crystal  symmetry  case  functional  result
Ga₉Si₂O₁₆(BO₃)  No. 8  (010)-oriented surface  ML-r2SCAN  IP 6.89 eV
LaBiGeO₅(100) slab  No. 61  -  ML-r2SCAN  surface energy σ 0.74 J/m2